Q: What does ML-DFT (r2SCAN) give for monoclinic Sc10In3Rh2O5 [Cm]?
A: The predicted bandgap is 0.00 eV.

Q: What does ML-DFT (r2SCAN) give for tetragonal Ta4Mo3 [I4/mmm]?
A: The predicted bandgap is 0.00 eV.

Q: What does ML-DFT (r2SCAN) give for monoclinic Ni2Ge4Cu3 [C2/m]?
A: The predicted bandgap is 0.00 eV.

Q: What does ML-r²SCAN+rVV10 give for Sn7GdTh8SeCl47 [P1]?
A: The predicted bandgap is 2.84 eV.